Estimates, from a fitted model

compound | ML-estimated band gap [eV]
RbCa0.03PPb0.97O4 | 4.35
Na4Zn(GeSe3)2 | 2.47
KIn0.96Sc0.04Te2O6 (Pnma) | 4.02
Ni0.1Cu0.9Cl2 | 2.06
BaS1.5Se0.5O7 | 5.66
Na0.75Rb0.25TbSe2 | 2.85
KRb0.95Tl0.05Bi8Se13 | 0.59
La4BrCl3O4 | 5.49
Ba2ClF3 | 8.39
Ce2P2AgO (C2/m) | 0.57
W0.9Mo0.1O3 | 2.71
Sc0.79Ga0.21N | 1.98
HoV2BiO8 | 2.64
Cu2Mo0.2Se4W0.8 | 1.59
Zn0.96Ga0.04S | 3.55
Ge0.37TePb0.63 | 0.45
Ag2CdSiSe4 | 2.01
Bi0.002Pd0.003Cd0.999Se0.999 | 1.73
Cs0.99Li0.01Br (Pm-3m) | 7.11
Cd0.11Pb0.89I2 | 2.45
GaSnAsSe | 0.74
Li3.95Na0.05CoO3 | 3.18
Pb2NHO5 | 3.53
GeBa3O5 (P21) | 4.43
NaTa3Se2O12 | 4.11
ScAu0.99Ag0.01Sr0.01O2 | 3.46
Cd2Te4Br | 1.29
Zn0.78Cd0.22O (P63mc, no. 186) | 2.70
Sm1.88Pr0.12O3 | 4.89
AgSbCdSe3 | 1.28
InSbTe0.3 | 0.40
Cu1.9Ni0.1O | 2.39